Surrogate-model predictions for real and hypothetical materials (not simulated directly).

When the (011) surface of CdNi4O5 [Immm] (from the bulk band edges) is calculated with ML-r2SCAN+U, the ionisation energy is 4.77 eV.
When the (112) surface plane of orthorhombic BaPtS₂ [Cmcm, #63] (from the bulk band edges) is calculated with ML-HSE06, the ionisation energy is 4.86 eV.
We ran ML-r2SCAN on the (111) surface plane of β-Li₃AlF₆ (from the bulk band edges) and found that its ionisation energy is 9.11 eV.
When the (110) surface of LaMnCrO3 [P1] (from the bulk band edges) is calculated with ML-r2SCAN, the ionisation energy is 3.11 eV.
When the (111) surface plane of cubic Li₂PtBr₆ [Fm3̄m, #225] (from the bulk band edges) is calculated with ML-r2SCAN+rVV10, the ionisation energy is 6.89 eV.
When the (101) surface plane of monoclinic BaAl₂Te₄ [P2/m, #10] (from the bulk band edges) is calculated with ML-HSE06, the ionisation energy is 5.74 eV.
We ran ML-r2SCAN on the (112̄0) surface plane of hexagonal Mg₂Pb₃O₈ [P6₃mc, #186] (from the bulk band edges) and found that its ionisation energy is 7.01 eV.
We ran ML-HSE06 on the (0001) surface plane of trigonal SrMg₂Sb₂ [P3̄m1, #164] (from the bulk band edges) and found that its ionisation energy is 4.11 eV.